Estimated by a model fitted to DFT

Task: estimate the estimated HSE06 result for a complex of aluminum on the titanium site and a molybdenum atom occupying a titanium site in anatase TiO2 [I41/amd].
Answer: binding energy for Al_Ti(-1) + Mo_Ti(+1) → Al_Ti–Mo_Ti(0) 0.16 eV

Q: What does estimated HSE06 give for a complex of a P_C substitution and interstitial Cr in 4H-SiC?
A: The energy gain upon P_C(+1) + Cr_i(-1) → P_C–Cr_i(0) is 0.68 eV.

Task: estimate the estimated HSE06 result for the first-neighbour pair formed by Mg on the Sn sublattice and C occupying one O site in romarchite (SnO).
Answer: binding energy for C_O(0) + Mg_Sn(0) + 2 h⁺ → C_O–Mg_Sn(+2) 2.4 eV

Task: estimate the ML-HSE06 result for the 1NN complex of Li occupying one Hf site with N on the O sublattice in monoclinic HfO2.
Answer: binding energy when E_F lies at the conduction band's bottom -1.05 eV

Q: What does ML-predicted HSE06 give for the Se_P-Si_Ga pair in cubic GaP?
A: The pair binding energy (Se_P(+1) + Si_Ga(+1) + 2 e⁻ → Se_P–Si_Ga(0)) is -0.17 eV.

Q: What does ML-predicted HSE06 give for the first-neighbour pair formed by the Li-on-La substitution and Mo at a site normally held by La in hexagonal La2O3 [P-3m1]?
A: The reaction energy gain for Li_La(-2) + Mo_La(+1) → Li_La–Mo_La(-1) is 0.5 eV.

Q: What does ML-estimated HSE06 give for a complex of calcium replacing a zirconium atom and a beryllium atom at an interstitial site in baddeleyite (ZrO2)?
A: The binding energy (Fermi level at the host's own trapped hole's level) is 0.41 eV.

Q: What does surrogate HSE06 give for W occupying one Y site adjacent to C on the Y sublattice in bixbyite Y2O3?
A: The energy lowering upon pairing, C_Y(+1) + W_Y(+2) → C_Y–W_Y(+3) is 0.88 eV.

Q: What does surrogate HSE06 give for the F_As-Zn_Ga pair in zinc-blende GaAs?
A: The binding energy for F_As(0) + Zn_Ga(-1) → F_As–Zn_Ga(-1) is 0.5 eV.

Task: estimate the estimated HSE06 result for one C atom in place of a host Ge atom immediately neighbouring one Sr atom in place of a host Ge atom in rutile GeO2 [P42/mnm].
Answer: association energy for C_Ge(+1) + Sr_Ge(+1) → C_Ge–Sr_Ge(+2) 1.68 eV

Task: estimate the ML-HSE06 result for a complex of potassium replacing an aluminum atom and scandium replacing an aluminum atom in wurtzite AlN [P63mc].
Answer: defect-pair binding energy for K_Al(0) + Sc_Al(0) → K_Al–Sc_Al(0) 0.23 eV

Task: estimate the ML-estimated HSE06 result for Mg on Ga's site next to Nb on Ga's site in β-Ga2O3.
Answer: binding energy for E_F pinned at the host's own trapped hole's level 0.31 eV

Task: estimate the ML-predicted HSE06 result for a nearest-neighbor pair of a Cu_i interstitial and scandium on the gallium site in wurtzite GaN.
Answer: charge-neutral pair binding energy 0.32 eV

Task: estimate the ML-HSE06 result for the Na_i defect as a nearest neighbour of the C_i defect in fluorite CaF2.
Answer: equilibrium binding energy at the conduction band's bottom 0.46 eV

Q: What does ML-HSE06 give for As occupying one O site and C occupying one Zr site on neighbouring sites in HfZrO4 [Pc] (an ordered alloy)?
A: The binding energy (positive if they attract) (As_O(+7) + C_Zr(0) → As_O–C_Zr(+7)) is 3.64 eV.

Task: estimate the surrogate HSE06 result for Ga on C's site next to interstitial H in cubic diamond (C).
Answer: binding energy of the neutral pair 3.13 eV